formula	symmetry	method	result
trigonal KSrGaF6	P312, no. 149	ML-DFT-r2SCAN	predicted band gap 7.06 eV
monolayer GaS on Rh(110)	-	ML-r2SCAN+rVV10	unrelaxed work of separation 1.44 J/m²
tetragonal LaCoOSe	P4/nmm, no. 129	ML-DFT-r2SCAN	static permittivity 21.8
orthorhombic La4BiTeAu2	Imma, no. 74	ML-r2SCAN+rVV10	plasma frequency 2.35 eV